Estimates from a network trained on simulations for known or invented materials

The (3-2-12) surface of Hf3WOs3 (R-3) was studied in ML-r2SCAN, where its work function equals 4.4 eV. A (001) slab of Ca3 Ni1 Sr1 (No. 2) was studied in ML-r2SCAN+rVV10, where its work function equals 2.7 eV. A (011) slab of Al1 Pd4 Si1 (No. 62) was studied in ML-r2SCAN, where its work function equals 4.5 eV. Within ML-r2SCAN, a (0001) slab of Au2 N1 Y2 (No. 164) is found to have a work function of 3.9 eV.